ML-r2SCAN+rVV10 shifted to the HSE06 gap predicts that RuOF2 (P2_1/c) has a direct absorption coefficient at 589 nm of 0.5 per μm.

ML-r2SCAN+rVV10 with HSE06 band edges predicts that F-43m ZnS(110) on Fddd Sc2Se3(001) has a ΔE_c (ZnS relative to Sc2Se3) of 1.22 eV.

ML-DFT (r2SCAN) gives Be2Ti3N4 (R-3m) a L* of 75.2.

ML-DFT (r2SCAN) predicts that Sc(ClO4)3 (P6_3/m) has a zero-point energy of 96 meV per atom.